Learned estimates of DFT results for materials that may not exist

glassy In0.44Mg0.29Na0.23Al0.04O1.125 | ML-r2SCAN+rVV10 (remark: a learned potential made the glass) | elastic modulus (E) 92 GPa
F6 Hg1 O4 Se4 (P-1) | ML-hybrid DFT (HSE06) | ion-clamped dielectric constant 3.05
Ca4Sb2O (I4/mmm), Si on Sb's site, in the growth that favours it most | ML-r2SCAN+rVV10 with HSE06 band edges (remark: further charges may be stable) | formation energy (EF = Eg/2) 0.54 eV
Nb5Sb4 on a β-Ga2O3(-201) substrate | ML-DFT (r2SCAN) | energy per unit interface area -0.07 J m-2